crystal  symmetry  case  functional  remark  result
Al<sub>13</sub>Ru<sub>4</sub>  C2/m  -  ML-r2SCAN  -  ε<sub>2</sub> at 1.5 eV excluding the intraband (Drude) term 12
IrTi<sub>4</sub>C<sub>5</sub>  I4/m  -  ML-r2SCAN  -  volume magnetization μ<sub>0M</sub> 0.02 T
PtF<sub>2</sub>(010) surface  Cc  from the bulk band edges  ML-HSE06  -  CBM depth below vacuum 5.4 eV
AlNiGeS<sub>4</sub>  I-4  substitutional boron on the germanium site, growth conditions most conducive to defect formation  ML-r²SCAN with HSE06 band edges  further charges may be stable  charge-state +1 formation energy (E<sub>F</sub> at the VB maximum) 1.0 eV
Re<sub>2</sub>CdO<sub>8</sub>  P-1  -  ML-r²SCAN+rVV10  -  magnetic moment 0.00 μB/atom
Pb<sub>2</sub>Os<sub>5</sub>Na<sub>3</sub>  P-3m1  -  ML-r2SCAN  -  imaginary part of the dielectric function at 633 nm 15
Al<sub>2</sub>MgLa<sub>3</sub>  P4/mmm  -  ML-r2SCAN  -  ε<sub>2</sub> at 0.75 eV excluding the intraband (Drude) term 35
Rh<sub>3</sub>ScY<sub>2</sub>  Cmmm  -  ML-r2SCAN  -  imaginary part of the dielectric function at 633 nm 10
C<sub>6</sub>F<sub>7</sub>N<sub>3</sub>OS  P-1  -  ML-r²SCAN+rVV10  -  A^U 4
Ba3Al2Sb4  Pnma  (100) surface  ML-r²SCAN+rVV10  -  predicted E<sub>g</sub>,surf 0.9 eV
Li(S2)Ir  C2221  -  ML-r²SCAN and HSE06  -  abs(d<sub>h</sub>) 0.1 pC/N
SnUTe  P4/nmm  -  ML-r²SCAN+rVV10  -  density of states at the Fermi energy 0.8 per eV per atom